Y$_{3}$ZrPd$_{12}$ [P4/mmm] / ML-r2SCAN / ħω_p: 3.91 eV